Calculated results with some random noise added

[approximate HSE] 4H-SiC in P63mc, P on Si's site next to a vacancy of C: pair binding energy (energy released on pairing) for P_{Si}^{+} + V_{C}^{2+} → (P_{Si}-V_{C})^{3+} = -1.16 eV
[approximate HSE] α-quartz SiO2 in P3221, Hf_{Si}-V_{Si} complex (remark: a lower state of Hf_Si–v_Si(+1) may be missing; Hf_Si–v_Si can rearrange into a lower defect): (+/0) donor level above the valence band = 1 eV